Q: What does ML-HSE06 hybrid DFT give for S at the O position (SO) in tetragonal PbGeO3 (No. 99) (remark: further charges may be stable)?
A: The (+/0) CTL above the VBM is 0.47 eV.